Estimated by a model fitted to DFT

compound  method  remark  W<sub>sep</sub> [J/m2]
Pm-3m LaPb3(110) on C2/m TiO(20-1)  estimated r2SCAN+rVV10  -  1.3
BaS<sub>3</sub> (100) (P-42<sub>1</sub>m) with a ScVO<sub>4</sub> (100) (I4<sub>1</sub>/amd) overlayer  estimated r2SCAN+rVV10  -  0.52
Nb<sub>3</sub>Si<sub>2</sub> (110) (P4/mbm) with a ZrC (100) (Fm-3m) overlayer  estimated r2SCAN+rVV10  -  3.52
I4/mmm TaNi2(001) on P4/mmm TiAlN2(001) [rock salt (100)]  estimated r2SCAN+rVV10  -  3.33
Pd (110) (Fm-3m) with a TiRu (100) (Pm-3m) overlayer  estimated r2SCAN+rVV10  -  5.56
K<sub>3</sub>Sb (10-10) (P6<sub>3</sub>/mmc) with a Sm (0001) (P6<sub>3</sub>/mmc) overlayer  estimated r2SCAN+rVV10  this method failed a lab check: work of separation  0.49
Sc(0001) on In2O3(01−12) (corundum structure)  estimated r2SCAN+rVV10  this method failed a lab check: a work of adhesion's change between two substrates  5.57
OsSb<sub>2</sub> (010) (Pnnm) with a Ru (10-10) (P6<sub>3</sub>/mmc) overlayer  estimated r2SCAN+rVV10  this method failed a lab check: work of separation  2.91